Provenance: each value below was estimated by a machine-learned model emulating the named method, and none was calculated or measured. Some random noise has been added.

ML-predicted HSE puts the complex binding energy (positive = bound) for neutral defects for a complex of a substitutional As impurity at the O site and an interstitial Ag atom (As_O–Ag_i) in θ-aluminum oxide (C2/m, #12) at 3.7 eV.
Entry for Sc2O3(110) (bixbyite type) covered first with 8.1 boron atoms per square nanometre and then with Mg(0001) (remark: this method failed a lab check: a work of adhesion's change between two substrates): ML-predicted r2SCAN+rVV10 relaxed adhesion energy (work per area to split the interface, minimized over which surface keeps the impurity) = 1.43 J m⁻².
System: a defect pair of an O vacancy and vanadium substituting for Hf in zircon-type HfSiO4; functional: ML-predicted HSE; pairing energy for neutral pair from neutral constituents (positive if bound): about 1.4 eV.
Using ML-predicted HSE, we find that the complex binding energy for neutral defects (isolated defects minus complex) for the titanium interstitial neighboring the zinc interstitial in Ge is about 1.3 eV.
Using ML-predicted r2SCAN+rVV10, we find that the relaxed adhesion energy (work per area to split the interface, minimized over which surface keeps the impurity) for Pd(001) on W-terminated W2B(001) (CuAl2 type) with carbon impurities at 1.6e14 cm⁻² between them (remark: this method has passed no lab check, and failed one on pairs that react) is 5.45 J m⁻².
